Provenance: each value below was estimated by a machine-learned model emulating the named method, and none was calculated or measured. Some random noise has been added.

Turning to substitutional Zn located at the Ge(110)/La2Ni3 boundary (remark: an idealized interface), the ML-estimated r2SCAN meta-GGA segregation energy per dopant atom amounts to -0.8 eV.
Here the minimum segregation energy (interface minus semiconductor interior, at the most favourable site) for an interface between TiAl (L10) and Si(001) containing the Se_Si substitutional defect (remark: an idealized interface) is given by ML-estimated r2SCAN meta-GGA as -2.02 eV.
This section concerns interstitial B in the interfacial region of TaSi2 (CrSi2 type)/SiGe(110) (remark: an idealized interface), whose dopant segregation energy (positive if the dopant prefers the semiconductor interior to every interface site) in ML-estimated r2SCAN meta-GGA is -3.1 eV.
Density functional theory with ML-estimated r2SCAN meta-GGA puts the interfacial segregation energy for In on a host lattice site placed at the Hf0.6Mg0.4O1.6-on-Si(001) interface (remark: an idealized interface; a learned potential made the glass) at -0.4 eV.
We consider the Ni interstitial at the Si(001) face beneath a layer of LaZn (remark: an idealized interface), for which the ML-estimated r2SCAN meta-GGA segregation energy per dopant atom is -1.8 eV.
The ML-estimated r2SCAN meta-GGA data give the bulk-to-interface segregation energy for interstitial N at the interface of Mo on Si(110) (remark: an idealized interface) as -1.88 eV.
Note on the YCu2 (relaxed from COD 2310298)/Si(111) interface with the Te_Si substitutional defect (remark: an idealized interface): bulk-to-interface transfer energy (dopant energy at the best interface site minus that in the semiconductor) with ML-estimated r2SCAN meta-GGA is -2.3 eV.
If you need the interfacial segregation energy (energy at the preferred interface site, taking the semiconductor interior as zero) for a single Te atom replacing Si at the plane of contact between TaCr2 (relaxed from COD 1527318) and Si(111) (remark: an idealized interface), ML-estimated r2SCAN meta-GGA gives -1.8 eV.
For an extra Li atom between lattice sites at the boundary between Si(110) and a film of Au (remark: an idealized interface), the interface segregation energy (referenced to the dopant inside the semiconductor, negative if the best interface site attracts it) expected from ML-estimated r2SCAN meta-GGA is -1.2 eV.
Density functional theory with ML-estimated r2SCAN meta-GGA puts the best-site segregation energy (interface minus semiconductor interior) for PdGa on Si(110) with a single S atom replacing Si at the interface (remark: an idealized interface) at -2.1 eV.
Applied to a single Co interstitial at the junction of Rh (fcc) and Si(001) (remark: an idealized interface), ML-estimated r2SCAN meta-GGA gives the segregation energy per atom (most stable interface position minus a position inside the semiconductor) as -1.60 eV.
Result for the Ti3Au/Ge(110) heterointerface hosting Bi on a host lattice site (remark: an idealized interface), ML-estimated r2SCAN meta-GGA level, segregation energy (negative when the best interface site is more stable than a site inside the semiconductor): -1.6 eV.
Method: ML-estimated r2SCAN meta-GGA; property: segregation energy per dopant atom; structure: Bi at a site normally held by Si in the interfacial region of Y0.8Sr0.2O1.4/Si(001) (remark: an idealized interface; a learned potential made the glass); value: -0.4 eV.
If you need the solute segregation energy (energy with the dopant at its preferred interface site less that with it in the semiconductor) for C substituting for Si at the buried interface of VH2-covered Si(001) (remark: an idealized interface), ML-estimated r2SCAN meta-GGA gives about -1.02 eV.
Density functional theory with ML-estimated r2SCAN meta-GGA puts the segregation energy (dopant energy at the best interface site minus that inside the semiconductor) for P on the Si sublattice at the SiGe(001) face beneath a layer of La0.9Ga0.1O1.5 (remark: an idealized interface; a learned potential made the glass) at 0.0 eV.
Modelling a substitutional Be atom where TiIr3 (relaxed from COD 1523588) meets Si(001) (remark: an idealized interface) with ML-estimated r2SCAN meta-GGA, one finds that the interface segregation energy (referenced to the dopant inside the semiconductor, negative if the best interface site attracts it) is -2.1 eV.
For the best-site segregation energy for an interface between ZrCr2 and Si(001) containing a substitutional N atom (remark: an idealized interface), the ML-estimated r2SCAN meta-GGA value is -3.4 eV.
